Approximate values: calculated results with some random noise added.

For the n-type Schottky barrier height of MAX-phase Ti2AlN (0001) on a trigonal Rb2PtC2 (11-20) substrate (remark: this method failed a lab check: a barrier's change between two metals on one substrate), approximate r2SCAN+rVV10 with HSE06 band edges yields about 0.32 eV.
Result for ScB2 on InAlP2(110) (remark: this method failed its lab check), approximate r2SCAN with HSE06 band edges level, n-type Schottky barrier height: 1.08 eV.
Based on approximate r2SCAN+rVV10 with HSE06 band edges, the n-type Schottky barrier height for hexagonal Nb3Se4 (10-10) on a ferroelectric orthorhombic ZrO2 (100) substrate (remark: this method failed a lab check: a barrier's change between two metals on one substrate) is estimated at 0.87 eV.
The approximate r2SCAN+rVV10 with HSE06 band edges number for the n-type Schottky barrier height of monolayer Sb2Te3 on Pb(111) (remark: this method failed a lab check: a barrier's change between two contacts, against spectra) is about -0.4 eV.
Within approximate r2SCAN+rVV10 with HSE06 band edges, the n-type Schottky barrier height for hexagonal Cr2AlC (0001) on a hexagonal AlN (11-20) substrate (remark: this method failed a lab check: a barrier's change between two metals on one substrate) comes to about 2.87 eV.
As for a Ni2B/Ga2AsP (001) stack (remark: this method failed its lab check), the n-type Schottky barrier height with approximate r2SCAN with HSE06 band edges comes out at about 0.88 eV.
The approximate r2SCAN+rVV10 with HSE06 band edges n-type Schottky barrier height for hexagonal WN (10-12) on a tetragonal Pb2ZrTiO6 (110) [perovskite (100)] substrate (remark: this method failed a lab check: a barrier's change between two metals on one substrate) is about 0.5 eV.
When a Sn (100) coating on β-gallia-structured Ga2O3 (010) is treated with approximate r2SCAN+rVV10 with HSE06 band edges, the n-type Schottky barrier height is 0.84 eV.
Using approximate r2SCAN+rVV10 with HSE06 band edges, we find that the n-type Schottky barrier height for B2 TbMg (100) on a monoclinic La2Si2O7 (011) substrate (remark: this method failed a lab check: a barrier's change between two metals on one substrate; 4f levels left out) is about 2.04 eV.
